# Machine-learning estimates (not calculations)

Task: estimate the ML-r2SCAN result for monoclinic Na₃PdF₇ (space group Cm).
Answer: largest effective e_31 of a substrate-clamped film 0.152 C/m2

Q: What does ML-r2SCAN give for orthorhombic LiCdPO₄ (space group Pna2₁)?
A: The largest effective e_31 of a substrate-clamped film is 0.58 C/m2.

Task: estimate the ML-r2SCAN result for hexagonal thallous arsenate (Tl₃AsO₄) (space group P6₃).
Answer: largest effective e_31 of a substrate-clamped film 0.166 C/m2

Q: What does ML-r2SCAN+U and HSE06 give for triclinic NiMn₂SnO₆ (space group P1)?
A: The largest effective e_31 of a substrate-clamped film is 0.65 C/m2.

Q: What does ML-r2SCAN give for tetragonal zinc diphosphide (ZnP₂) (space group P4₃2₁2)?
A: The largest effective e_31 of a substrate-clamped film is 0.0206 C/m2.

Q: What does ML-r2SCAN give for AgMg2GaO4 (space group I-42m)?
A: The largest effective e_31 of a substrate-clamped film is 0.61 C/m2.

Q: What does ML-r2SCAN give for trigonal InSc₂F₉ (space group P321)?
A: The largest effective e_31 of a substrate-clamped film is 0.265 C/m2.

Task: estimate the ML-r2SCAN result for monoclinic CuMgAlS₃ (space group Cm).
Answer: largest effective e_31 of a substrate-clamped film 0.320 C/m2